amorphous W54Ni32Ba14 oxide; ML-r2SCAN meta-GGA (remark: a learned potential made the glass); static dielectric constant: 10.4
TiNbSiOx glass (Ti:Nb:Si = 86:8:6); ML-r2SCAN meta-GGA (remark: a learned potential made the glass); static dielectric constant: 28.2
Zn-Hf-Zr-O-N glass (cation ratio Zn:Hf:Zr = 42:37:21, N/(N+O) = 0.44); ML-r2SCAN meta-GGA (remark: a learned potential made the glass); static dielectric constant: 22.1
B-Si-Al-O-N glass (cation ratio B:Si:Al = 50:31:19, N/(N+O) = 0.17); ML-r2SCAN meta-GGA (remark: a learned potential made the glass); static dielectric constant: 4.62
Sc0.52Ta0.38Zr0.1Ox glass; ML-r2SCAN meta-GGA (remark: a learned potential made the glass); static dielectric constant: 20.9
Zn0.59Hf0.41Ox glass; ML-r2SCAN meta-GGA (remark: a learned potential made the glass); static dielectric constant: 16.4
P-Al-O-N glass (cation ratio P:Al = 94:6, N/(N+O) = 0.43); ML-r2SCAN meta-GGA (remark: a learned potential made the glass); static dielectric constant: 6.14
amorphous Sb62Zr34P4 oxide; ML-r2SCAN meta-GGA (remark: a learned potential made the glass); static dielectric constant: 16.0
Y0.61B0.33Ge0.06Ox glass; ML-r2SCAN meta-GGA (remark: a learned potential made the glass); static dielectric constant: 13.5
W-Y-Mg-O-N glass (cation ratio W:Y:Mg = 46:33:21, N/(N+O) = 0.23); ML-r2SCAN meta-GGA (remark: a learned potential made the glass); static dielectric constant: 16.0
amorphous Ga24As29In8Se39; ML-r2SCAN meta-GGA (remark: a learned potential made the glass); static dielectric constant: 14.7
Te0.45Sr0.35Hf0.2Ox glass; ML-r2SCAN meta-GGA (remark: a learned potential made the glass); static dielectric constant: 14.3
Hf-Y-Al-O-N glass (cation ratio Hf:Y:Al = 48:38:14, N/(N+O) = 0.72); ML-r2SCAN meta-GGA (remark: a learned potential made the glass); static dielectric constant: 21.8
SiTaOx glass (Si:Ta = 80:20); ML-r2SCAN meta-GGA (remark: a learned potential made the glass); static dielectric constant: 5.39
tin silicon zirconium oxide glass (Si/(Sn+Si+Zr) = 0.24, Zr/(Sn+Si+Zr) = 0.23); ML-r2SCAN meta-GGA (remark: a learned potential made the glass); static dielectric constant: 13.0
Ta0.53Ge0.26Si0.12W0.09Ox glass; ML-r2SCAN meta-GGA (remark: a learned potential made the glass); static dielectric constant: 11.5